Si4 Ta5 (No. 12); ML-r2SCAN; speed of sound (transverse waves) 3.02 km/s
Au1 Cl2 Cr2 Mn7 (No. 160); ML-r2SCAN; speed of sound (transverse waves) 2.21 km/s
Ge12 V1 (No. 204); ML-r2SCAN; speed of sound (transverse waves) 2.98 km/s
bismuth orthotantalate (BiTaO$_{4}$) (No. 2); ML-r2SCAN; speed of sound (transverse waves) 2.51 km/s
C3 Ge2 Li5 N5 (No. 13); ML-r2SCAN; speed of sound (transverse waves) 3.23 km/s
Co9 Fe9 Mn4 (No. 115); ML-r2SCAN; speed of sound (transverse waves) 3.57 km/s
Ba6Dy3HoFe8Au2 (I4/mmm); ML-r2SCAN; speed of sound (transverse waves) 1.31 km/s
Se4 Sn3 (No. 12); ML-r2SCAN+rVV10; speed of sound (transverse waves) 1.61 km/s